Machine-learning estimates, not calculations

When the Ca_Hf-Li_Hf pair in m-HfO2 is calculated with ML-HSE06, the binding energy (positive if they attract) (Fermi level at the conduction band's bottom) is -1.05 eV.